A fitted model's guesses for known or invented materials (not first-principles results):

ML-r²SCAN+rVV10 with HSE06 band edges gives Pm-3m RuAl(111) on P63mc AlN(0001)A (remark: this method failed a lab check) an electron barrier of 3.1 eV.
ML-r²SCAN+rVV10 with HSE06 band edges gives a Nb3B4(001) (Immm) contact to ThO2(110) (Fm-3m), lattice match 2 (remark: this method failed a lab check) an electron barrier of 1.7 eV.
ML-r²SCAN+rVV10 with HSE06 band edges gives a Nb2B3(010) (Cmcm) contact to SrMg2As2(0001) (P-3m1) (remark: this method failed a lab check) an electron barrier of 0.3 eV.
ML-r²SCAN+rVV10 with HSE06 band edges predicts that P63/mmc Ru(10-10) on Fm-3m Li3Sb(110) (remark: this method failed a lab check) has an electron barrier of 0.4 eV.
ML-r²SCAN+rVV10 with HSE06 band edges predicts that a Pt(111) (Fm-3m) contact to BaTe2(112) (I4/mcm) (remark: this method failed a lab check) has an electron barrier of 0.8 eV.
ML-r²SCAN+rVV10 with HSE06 band edges predicts that a WC(10-11) (P-6m2) contact to BaSiN2(010) (Cmce) (remark: this method failed a lab check) has an electron barrier of 2.8 eV.
ML-r²SCAN+rVV10 with HSE06 band edges predicts that an Ir4Si5(001) (P2_1/m) contact to Sr3Ti2O7(001) (I4/mmm) (remark: this method failed a lab check) has an electron barrier of -0.1 eV.
ML-r²SCAN+rVV10 with HSE06 band edges gives a ZrH2(101) (I4/mmm) contact to Nb2O5(100) (C2/c) (remark: this method failed a lab check) an electron barrier of 0.3 eV.
ML-r²SCAN+rVV10 with HSE06 band edges gives P63/mmc Zr(0001) on P63mc PbI2(0001) [4H polytype] (remark: this method failed a lab check) an electron barrier of 0.6 eV.
ML-r²SCAN+rVV10 with HSE06 band edges predicts that a PrCd(100) (Pm-3m) contact to Bi4Si3O12(110) (I-43d) (remark: this method failed a lab check; 4f levels left out) has an electron barrier of 1.6 eV.
ML-r²SCAN+rVV10 with HSE06 band edges predicts that a W(110) (Im-3m) contact to MgBr2(0001) (P-3m1), lattice match 2 (remark: this method failed a lab check) has an electron barrier of 1.7 eV.
ML-r²SCAN+rVV10 with HSE06 band edges gives a MgB2(10-10) (P6/mmm) contact to Cs2P3(001) (Fmmm) (remark: this method failed a lab check) an electron barrier of 1.4 eV.